Machine-learning estimates, not calculations

A pair made of Na at an interstitial site and a Hf-on-Al substitution in aluminum nitride was studied in ML-predicted HSE06 (remark: shallow levels aren't counted), where its (0/+) donor level above the valence band equals 4.56 eV.

Within estimated r2SCAN, diffusion of C-site I via C vacancies in 4H-silicon carbide (q = -1) is found to have a migration barrier of 4.26 eV.

Within estimated HSE06, Mg on Sn's site next to interstitial O in alpha-SnO in P4/nmm is found to have a complex binding energy (energy released on pairing) for neutral defects of 0.66 eV.

A pair made of Li at an interstitial site and a Si-on-Hf substitution in monoclinic hafnium oxide was studied in estimated HSE06, where its complex binding energy (energy released on pairing) for Si_Hf[2-] + Li_i[+] → (Si_Hf-Li_i)[-] equals 1.45 eV.

A pair made of Li at an interstitial site and a F-on-O substitution in zinc oxide was studied in ML-HSE06, where its complex binding energy (energy released on pairing) for p-type limit, EF = Ev equals -0.54 eV.

Within ML-predicted HSE06, a pair made of a Mo-on-Y substitution and a B-on-Y substitution in cubic yttrium oxide in Ia-3 (remark: shallow levels aren't counted) is found to have a (2+/3+) triple donor level above the valence band of 1.93 eV.

Within ML-HSE06, a pair made of Cl at an interstitial site and As at a substitutional site in diamond (carbon) is found to have a complex binding energy (energy released on pairing) for neutral defects of 2.28 eV.

A pair made of a Na-on-Ga substitution and a Ge-on-Ga substitution in monoclinic gallium oxide was studied in ML-estimated HSE06, where its complex binding energy (energy released on pairing) for Ge_Ga[+] + Na_Ga[2-] → (Ge_Ga-Na_Ga)[-] equals 0.97 eV.

Within ML-predicted HSE06, a pair made of an Y-on-Hf substitution and a K-on-Si substitution in hafnon (hafnium silicate) (remark: shallow levels aren't counted) is found to have a (2-/-) double acceptor level above the valence band of 1.77 eV.

A pair made of Li at an interstitial site and Be at an interstitial site in alpha-quartz silica was studied in ML-estimated HSE06 (remark: shallow levels aren't counted), where its (+/3+) transition level above the valence band equals 3.76 eV.

Within estimated HSE06, a pair made of Be at an interstitial site and O at a substitutional site in silicon is found to have a complex binding energy (energy released on pairing) for O_Si[-] + Be_i[0] → (O_Si-Be_i)[-] of 1.89 eV.

Sb migration by the vacancy mechanism in Al2O3 in C2/m (θ-phase, on Al's site, paired with a vacancy of Al, charge -1) was studied in ML-predicted r2SCAN, where its migration barrier equals 3.12 eV.

Within surrogate HSE06, a pair made of a Lu-on-Ti substitution and a Hf-on-Ti substitution in rutile (titanium dioxide) (remark: shallow levels aren't counted) is found to have an acceptor ionization energy (-/0) of 0.38 eV.

Within ML-predicted HSE06, a pair made of a Ti-on-Zr substitution and an Al-on-Hf substitution in ordered Hf0.5Zr0.5O2 in Pc (an ordered alloy) (remark: shallow levels aren't counted) is found to have an acceptor ionization energy (-/0) of 1.01 eV.

I migration by the vacancy mechanism in ZrO2 in P21/c (monoclinic, on O's site, paired with a vacancy of O, charge -1) was studied in ML-predicted r2SCAN, where its migration barrier equals 3.07 eV.

A pair made of an Y-on-Si substitution and a P-on-O substitution in sinoite (disilicon dinitride oxide) was studied in surrogate HSE06 (remark: shallow levels aren't counted), where its (+/2+) double donor level above the valence band equals 1.36 eV.